Machine-learning estimates (not first-principles results).

AlP0.25As0.75/Ge heterojunction on a (001) GaAs substrate | ML-HSE06 with spin–orbit coupling (remark: this method failed a lab check) | ΔEc (Ge relative to AlAs0.75P0.25): 0.1 eV
Ga0.1875Al0.8125P/GaP0.3125As0.6875 heterojunction on a (001) GaAs substrate | ML-HSE06 with spin–orbit coupling (remark: this method failed a lab check) | ΔEc (GaAs0.6875P0.3125 relative to Al0.8125Ga0.1875P): 0.4 eV